We used a machine-learned model to estimate what the named method would give for every value below; these are not calculations or measurements. Some random noise has been added.

Method: ML-predicted HSE06; property: defect binding energy (pair and separate parts all uncharged, positive means bound); structure: the nearest-neighbour pair of a single Si vacancy and Nb substituting for Ge in SiGe, ordered as zinc blende (the real alloy is random); value: 3.0 eV.
For the complex formed when the Pd interstitial joins the dopant-decorated vacancy TeV in Si (Fd-3m) (remark: all defects neutral), the ML-predicted HSE06 incremental interstitial binding energy is 3.4 eV.
System: the nearest-neighbour pair of Sb on the Ge sublattice and substitutional La on the Si site in SiGe (F-43m); functional: ML-predicted HSE06; binding energy (energy released when two neutral defects form a neutral pair): 1.8 eV.
Property: defect-pair binding energy; system: interstitial C directly beside substitutional Ca on the Ge site in SiGe, ordered as zinc blende (the real alloy is random) (remark: all defects neutral); ML-predicted HSE06 value: 2.2 eV.
Property: complex binding energy (sum of the two neutral formation energies minus that of the neutral pair); system: an interstitial W atom and a substitutional Al atom on neighbouring sites in Si; ML-predicted HSE06 value: 1.7 eV.
The association energy (energy released on pairing, with all species neutral) for an interstitial Zr atom with a single Se atom replacing Si as its nearest neighbour in SiGe, ordered as zinc blende (the real alloy is random), according to ML-predicted HSE06, is 1.0 eV.
Next is SiGe, ordered as zinc blende (the real alloy is random) with an extra Pd atom between lattice sites sitting right next to one Pd atom in place of a host Si atom, where ML-predicted HSE06 puts the pair binding energy (neutral charge states, negative if unbound) at 1.4 eV.
For the nearest-neighbour pair of the W-on-Ge substitution and Be on the Ge sublattice in SiGe (F-43m), the ML-predicted HSE06 binding energy (drop in energy from two distant neutral defects to one neutral pair) is about -0.1 eV.
Note that the ML-predicted HSE06 sequential binding energy (energy with which the preformed neutral cluster holds one further neutral interstitial) for the Na interstitial attached to a cluster of four As substituted next to a vacancy in silicon is 2.5 eV.
ML-predicted HSE06 puts the neutral-pair binding energy (positive when the pair is more stable than its separate neutral parts) for the nearest-neighbour configuration of the Nb_i defect and Al on the Ge sublattice in Ge at 1.4 eV.
[ML-predicted HSE06] The binding energy for an extra C atom between lattice sites directly beside an extra Pd atom between lattice sites in SiGe (F-43m) (remark: all defects neutral) is 1.1 eV.
The ML-predicted HSE06 number for the interstitial trapping energy of the complex formed when an extra Cu atom between lattice sites joins a single Se2V defect in silicon (remark: all defects neutral) is 2.7 eV.
[ML-predicted HSE06] The trapping energy (energy released when the neutral cluster binds one more neutral interstitial) for Au at an interstitial site added to a vacancy decorated with three N on adjacent substitutional sites in Si is 3.3 eV.
Method: ML-predicted HSE06; property: interstitial detachment energy (cost of moving the added interstitial far from the cluster, all species neutral); structure: a single Al interstitial attached to the Sn3V complex in Si (Fd-3m); value: about 3.4 eV.
With the ML-predicted HSE06 functional, the pair binding energy for substitutional Si on the Ge site as a nearest neighbour of one W atom in place of a host Ge atom in germanium (remark: all defects neutral) works out to 0.35 eV.
Note that the ML-predicted HSE06 neutral complex binding energy for a pair of adjacent defects in Ge comprising Co occupying one Ge site and the Mg-on-Ge substitution is 0.5 eV.
ML-predicted HSE06 predicts the pairing energy (isolated neutral defects minus neutral pair, positive if bound) for an extra Nb atom between lattice sites immediately neighbouring one Mn atom in an interstitial position in Si to be 1.0 eV.
